ML-r2SCAN meta-GGA gives Sc6Si (scandium silicide) (P2_1) a predicted band gap of 0.00 eV.

ML-r2SCAN+rVV10 predicts that CaF2·H2O (Pnma) has a predicted band gap of 7.18 eV.

ML-r2SCAN meta-GGA gives the Nb-Ni-Ir-Ru compound Nb3Ni3IrRu (R3) a predicted band gap of 0.00 eV.

ML-r2SCAN meta-GGA predicts that RaSe (Fm-3m) has a predicted band gap of 2.52 eV.

ML-r2SCAN meta-GGA gives CaRhPdP2 (calcium rhodium palladium phosphide) (I-4m2) a predicted band gap of 0.00 eV.

ML-r2SCAN meta-GGA gives Na2Cu4Ag3Ru6O20 (Pnma) a predicted band gap of 0.00 eV.

ML-r2SCAN meta-GGA predicts that Ca2Rh2Ir2O9 (Pbcn) has a predicted band gap of 0.27 eV.

ML-r2SCAN meta-GGA predicts that the Sc-Cu-Zn compound ScCu6Zn6 (Immm) has a predicted band gap of 0.00 eV.

ML-r2SCAN meta-GGA predicts that Ba2C2Cl (Pm) has a predicted band gap of 0.00 eV.

ML-r2SCAN+rVV10 predicts that Sc3Se5 (scandium selenide) (C2/m) has a predicted band gap of 0.49 eV.

ML-r2SCAN meta-GGA predicts that the Pd-Cu-Be compound PdCu2Be3 (P-3m1) has a predicted band gap of 0.00 eV.

ML-r2SCAN meta-GGA gives K3Ba5TiAs2VO15(O2) (P1) a predicted band gap of 3.44 eV.

ML-r2SCAN meta-GGA predicts that BaMgPO3N (Pnma) has a predicted band gap of 4.28 eV.

ML-r2SCAN meta-GGA gives In2Ni4Sb3As (P-4m2) a predicted band gap of 0.00 eV.

ML-r2SCAN meta-GGA predicts that AgAs2O6 (Cmcm) has a predicted band gap of 0.37 eV.

ML-r2SCAN meta-GGA predicts that ordered Sb0.375As2.625Mo (Cmm2) has a predicted band gap of 0.00 eV.

ML-r2SCAN meta-GGA gives PuTa2Co3 (P4/mmm) a predicted band gap of 0.00 eV.

ML-r2SCAN+U gives Mn2F3 (C2/c) a predicted band gap of 2.62 eV.

ML-r2SCAN meta-GGA predicts that CoNiBeSi (P4/nmm) has a predicted band gap of 0.00 eV.

ML-r2SCAN meta-GGA gives ordered Cd0.5Hg0.5TiO3 (Pmn2_1) a predicted band gap of 2.17 eV.

ML-r2SCAN+rVV10 predicts that Hf4BN3 (I4/mmm) has a predicted band gap of 0.00 eV.

ML-r2SCAN meta-GGA predicts that Ba8Bi10O27 (barium bismuth oxide) (R-3) has a predicted band gap of 0.00 eV.

ML-r2SCAN meta-GGA gives LaMgTiN3 (lanthanum magnesium titanium nitride) (Cmcm) a predicted band gap of 0.75 eV.

ML-r2SCAN meta-GGA predicts that the La-Ir-Ga compound La4IrGa3 (Pmm2) has a predicted band gap of 0.00 eV.